Machine-learning estimates, not calculations

Crystal, Theory, Remark, Interfacial work of separation [J m⁻²]
ThO2(111) with a SrZnO2(001) overlayer, ML-predicted r2SCAN+rVV10, -, 1.5
TeO2(110) with a Co2MnSi(111) overlayer, ML-predicted r2SCAN+rVV10, this method failed a lab check: work of separation, 2.38